Surrogate-model predictions

When CuAl (101̄) with a La₂BiO₂ (101) overlayer is calculated with ML-predicted r2SCAN+rVV10, the ideal work of separation (W_sep) is 1.44 J/m².